Within ML-r2SCAN+rVV10, a-As33Ga47Te20 (remark: a learned potential made the glass) is found to have a mean coordination of 3.8. Within ML-DFT-HSE06, V(Te) in CuGaInGeTe4 (P-1, triclinic) (remark: further charges may be stable) is found to have a transition level below conduction band (0/-1) of 0.34 eV. Within ML-DFT-r2SCAN, La3Si5Ir15 (P-3m1, trigonal) (remark: probably metallic, and in good metals electrons carry most of the heat) is found to have a minimum lattice thermal conductivity of 0.86 W/(m K). Within ML-DFT-r2SCAN, Al6Cu6Y (Immm, orthorhombic) is found to have a daylight through a 10 nm film of 19.9 %.